Rough figures, taken from calculations and perturbed at random.

The table lists the approximate PBE0 trap level Et − Ev (+/0) for the (Mg_Si–Oᵢ) defect complex in beta-silicon nitride (P6₃/m, #176) (remark: Mg_Si–O_i(+1) can rearrange into a lower defect; Mg_Si–O_i(0) can rearrange into a lower defect; Mg_Si–O_i can rearrange into a lower defect) as 0.50 eV.
When the (Sc_Hf–Y_Hf) defect complex in ordered Hf₀.₅Zr₀.₅O₂ (Pc, #7, an ordered alloy) is treated with approximate PBE0, the trap level Et − Ev (0/2−) is 1.25 eV.
If approximate r2SCAN is used for the (Al_Y–Si_Y) defect complex in C-type yttria (remark: some electrons of Al_Y–Si_Y(-2) may be the host's own), the resulting trap level Et − Ev (−/2−) is about 5.04 eV.
With exchange and correlation described by approximate r2SCAN, the trap level Et − Ev (+/0) for the (B_Ge–V_Si) defect complex in zinc-blende Si₀.₅Ge₀.₅ (F4̄3m, #216, an ordered alloy) is about -0.01 eV.
The approximate r2SCAN result for the trap level Et − Ev (−/2−) of the (B_C–Be_Si) defect complex in 4H-silicon carbide (remark: B_C–Be_Si can rearrange into a lower defect) is 1.7 eV.
The approximate PBE0 trap level Et − Ev (+/0) for the point defect Y_La in hexagonal lanthana (P3̄m1, #164) is 0.69 eV.
Here the trap level Et − Ev (+/0) for the (Ca_Al–Cuᵢ) defect complex in alpha-aluminum oxide is given by approximate r2SCAN as 2.33 eV.
Within the approximate HSE06 approximation, the trap level Et − Ev (+/0) for the (Ta_Hf–Y_Hf) defect complex in monoclinic hafnia (P2₁/c, #14) takes the value 0.33 eV.
Estimated trap level Et − Ev (−/2−) for the (Li_Al–Sc_Al) defect complex in w-aluminum nitride (approximate HSE06): 1.67 eV.
For the (As_Si–Sc_Si) defect complex in 4H-silicon carbide, the trap level Et − Ev (+/0) expected from approximate r2SCAN is about 0.33 eV.
[approximate HSE06] The trap level Et − Ev (0/−) for the point defect Si_Hf in m-hafnia is 4.48 eV.
Going by approximate HSE06, the trap level Et − Ev (+/0) for the (N_O–N_O) defect complex in rhombohedral LAO should be 1.7 eV.
Method: approximate r2SCAN; property: trap level Et − Ev (+/0); structure: the (Al_Y–Ca_Y) defect complex in cubic yttria (Ia3̄, #206) (remark: the host may rearrange around Al_Y–Ca_Y(+1)); value: -0.06 eV.
Our approximate r2SCAN estimate of the trap level Et − Ev (+/0) for Al on C's site next to Sn on C's site in C (Fd-3m) is about 2.9 eV.
Q: What is the approximate PBE0 trap level Et − Ev (+/0) for the (O_F–Y_Ca) defect complex in calcium fluoride (Fm3̄m, #225)? A: 3.76 eV.
For the (C_N–O_N) defect complex in sinoite (disilicon dinitride oxide) (remark: C_N–O_N(0) has rearranged away from the named sites), the trap level Et − Ev (+/0) at the approximate PBE0 level of theory is 2.47 eV.
